At the ML model of a learned potential level, amorphous GeSiS (atomic ratio Ge:Si:S = 10:26:64) shows a mass density of 1.85 g/cm³.
At the ML-r2SCAN+rVV10 with HSE06 band edges level, YAlO3(010) (orthorhombic perovskite type) covered by Bi(0001) shows an electron injection barrier of 3.73 eV.